These calculated values have been blurred a little, so none is exact

monoclinic HfO2 (P21/c), Mg_Hf-W_Hf complex
functional: approximate HSE06
-1/-2 ionization level above the VBM: 4.32 eV

4H-SiC, nearest-neighbour pair of F occupying one C site and the F interstitial
functional: approximate HSE06
binding energy, neutral complex from neutral partners: 4.6 eV

wurtzite GaN, +2 state of interstitially diffusing Zn
functional: approximate r2SCAN
activation energy for migration (within the (0 0 1) plane): 1.24 eV

β-Ga2O3, Ca on Ga's site
functional: approximate HSE06
energy of the +1/0 transition below the conduction band bottom: 3.49 eV

HfZrO4 (Pc), Mg_Hf substitution paired with substitutional Y on the Hf sublattice, an ordered alloy
functional: approximate HSE06
remark: Mg_Hf–Y_Hf(-3) can rearrange into a lower defect; Mg_Hf–Y_Hf can rearrange into a lower defect
binding energy (attraction positive) for Mg_Hf(-2) + Y_Hf(-1) → Mg_Hf–Y_Hf(-3): -0.31 eV

wurtzite AlN, Ti on Al's site next to Zn on Al's site
functional: approximate HSE06
energy lowering upon pairing, Ti_Al(+1) + Zn_Al(0) → Ti_Al–Zn_Al(+1): 0.16 eV

monoclinic ZrO2, Si on Zr's site next to interstitial F
functional: approximate HSE06
remark: Si_Zr–F_i(+1) can rearrange into a lower defect; Si_Zr–F_i can rearrange into a lower defect; the host may rearrange around Si_Zr–F_i(+1); the host may rearrange around F_i(0); F_i can rearrange into a lower defect
binding energy (positive if they attract) (Si_Zr(+1) + F_i(0) → Si_Zr–F_i(+1)): 0.53 eV